# Surrogate-model predictions (not first-principles results)

We ran ML-r2SCAN+rVV10 with HSE06 band edges on the lanthanum(111)–zirconia(−111) (baddeleyite structure) interface and found that its E_c − E_F at the interface is 0.84 eV.

When the sodium(110)–bismuth oxychloride (001) (matlockite structure) interface is calculated with ML-r2SCAN+rVV10 with HSE06 band edges, the E_c − E_F at the interface is -0.38 eV.